Crystal & Symmetry & Functional & Bulk modulus B [GPa] \\
\hline
La2Au5Y5 & Pmmm & ML-DFT-r2SCAN & 71 \\
Y-Co-Cu compound Y4CoCu3 & Pm & ML-DFT-r2SCAN & 69 \\
EuAg2Si2 (europium silver silicide) & I4/mmm & ML-DFT-r2SCAN & 85 \\
Ta3Be2V10Sn8C5 & P21 & ML-DFT-r2SCAN & 137 \\